ZnPO3 (space group P-1) | ML-r2SCAN meta-GGA | shear modulus 27.4 GPa
PaCo3 (space group P63/mmc) | ML-r2SCAN meta-GGA | shear modulus 56 GPa
ErCu4In8 (space group I4/mmm) | ML-r2SCAN meta-GGA | shear modulus 24.4 GPa
ErZr3Ru4 (space group Im-3m) | ML-r2SCAN+U | shear modulus 87 GPa
ScZr5Os4 (space group P4/mmm) | ML-r2SCAN meta-GGA | shear modulus 85 GPa
Sr9Zr9Ta5N24 (space group Pmn2_1) | ML-r2SCAN meta-GGA | shear modulus 99 GPa
CoAu2O5 (space group C2) | ML-r2SCAN meta-GGA | shear modulus 38.3 GPa
V7Ru8Ga7 (space group Cmmm) | ML-r2SCAN meta-GGA | shear modulus 103 GPa
YIr2Sn2 (space group I4/mmm) | ML-r2SCAN meta-GGA | shear modulus 37.9 GPa
SrLaGa4Cu5 (space group I4/mmm) | ML-r2SCAN meta-GGA | shear modulus 39.4 GPa
ordered GeS0.75Se0.25 (space group Pm) | ML-r2SCAN+rVV10 | shear modulus 23.3 GPa
Pb2Sb (space group P-43m) | ML-r2SCAN+rVV10 | shear modulus 10.4 GPa
potassium trivanadate (KV3O8) (space group P2_1/m) | ML-r2SCAN+rVV10 | shear modulus 23.9 GPa
CaAg2BiSi (space group P4/nmm) | ML-r2SCAN+rVV10 | shear modulus 23.5 GPa
Rb2BePtO4 (space group P2/c) | ML-r2SCAN+rVV10 | shear modulus 29.5 GPa
Be8Co3B4Rh3 (space group F-43m) | ML-r2SCAN meta-GGA | shear modulus 136 GPa